Rough figures, taken from calculations and perturbed at random

HfO2, mobile interstitial Cr carrying total charge 0, polar orthorhombic, unpaired electrons: 2
functional: approximate r2SCAN
remark: If the spin changes on the way, to 4 unpaired electrons, the barrier in r2SCAN could be as low as 1.75 eV; If the spin changes on the way, to 4 unpaired electrons, the barrier in HSE06 could be as low as 1.60 eV
migration barrier (along [0 0 1]): 2.56 eV

InGaZnO4, +3 state of Fe in interstitial configuration, ordered crystalline, unpaired electrons: 5
functional: approximate r2SCAN
migration barrier (along [0 1 0]): 0.8 eV

SiGe, He interstitial carrying total charge 0, ordered zinc-blende
functional: approximate r2SCAN
energy barrier for diffusion (excluding formation) (in all three dimensions): 0.51 eV

wurtzite BeO, interstitial Fe in the 0 charge state, unpaired electrons: 2
functional: approximate r2SCAN
hopping barrier for long-range diffusion (within the (0 0 1) plane): 0.46 eV

SiC [P63mc], lanthanum migration by the interstitial mechanism, 4H, charge +3
functional: approximate HSE06
migration barrier (within the (0 0 1) plane): 2.83 eV

anatase TiO2, vacancy-mediated Ga_Ti (V_Ti partner) in the -5 charge state
functional: approximate r2SCAN
remark: The guest and the vacancy have formal charges of one sign, so they may repel, and be kept together only by the definition
hopping barrier for long-range diffusion (along [0 1 0]): 2.07 eV

TiC [Fm-3m], Ta(Ti) diffusing via V(Ti), rock-salt
functional: approximate r2SCAN
remark: The search reached its limit of time before it had tried every likely hop, so a lower path is likelier than usual; The C atoms round a vacancy of Ti can bond to each other in many ways, of which a search meets only some
migration energy (in all three dimensions): 7.2 eV

CoSi2 [Fm-3m], interstitial H atom, fluorite-type
functional: approximate r2SCAN
diffusion barrier (in all three dimensions): 0.02 eV

GaN [P63mc], Co on interstitial sites with charge +1, wurtzite, unpaired electrons: 2
functional: approximate r2SCAN
diffusion barrier (within the (0 0 1) plane): 0.55 eV

diamond, Sn_C + V_C complex [-2]
functional: approximate r2SCAN
remark: r2SCAN's barrier changed by -0.90 eV from the smaller supercell to the larger, so it may not be converged in the cell's size
activation energy for migration (in all three dimensions): 9.7 eV

Y3Al5O12, mobile interstitial He, q = 0, garnet
functional: approximate HSE06
kinetic barrier to long-range diffusion (along [1 -1 1]): 1.25 eV

zinc-blende BAs, 0 state of C(i), unpaired electrons: 2
functional: approximate HSE06
remark: If the spin changes on the way, to 0 unpaired electrons, the barrier in r2SCAN could be as low as 0.84 eV; If the spin changes on the way, to 0 unpaired electrons, the barrier in HSE06 could be as low as 0.78 eV
migration barrier (in all three dimensions): 1.34 eV